These calculated values have been blurred a little, so none is exact.

For vanadium at an interstitial site in diamond cubic Si (Fd-3m), the ε(+2/+1) − Ev at the approximate DFT-HSE06 level of theory is 0.49 eV.
For the Ec − ε(+2/0) for H at an interstitial site adjacent to F substituting for O (Hᵢ–F_O) in wurtzite BeO, the approximate DFT-HSE06 value is about 5.21 eV.
Note on the O-for-As or O-for-P substitution at the heterointerface of In₀.₅Ga₀.₅As on (001)-oriented InP (1.43×10¹⁴ atoms/cm²): partition energy E_part (in In₀.₅Ga₀.₅As − in InP) with approximate DFT-r2SCAN is about 0.20 eV.
Going by approximate DFT-HSE06, the binding energy for neutral defects (positive = bound) for a substitutional Se impurity adjacent to a substitutional In impurity (Se_Si–In_Si) in Si-I should be about 2.1 eV.
In the case of N on O's site next to a vacancy of O in HfSiO4 (I41/amd), the metastable donor ionization energy (+1/0) from approximate DFT-HSE06 is about 3.4 eV.
We consider Si substituting for Ge adjacent to Sb substituting for Ge (Si_Ge–Sb_Ge) in rutile GeO₂, for which the approximate DFT-HSE06 binding energy for neutral defects (positive = bound) is 0.10 eV.
The approximate DFT-r2SCAN result for the highest solute-jump saddle-point energy Esp of Ti migration by the vacancy mechanism in Ta (Im-3m, bcc, on Ta's site, paired with a vacancy of Ta) is about 0.76 eV.
In approximate DFT-r2SCAN, the binding energy between a solute atom and a vacancy (positive if favourable) associated with migration of the Ga_Ni–Va_Ni pair in fcc Ni is about 0.18 eV.
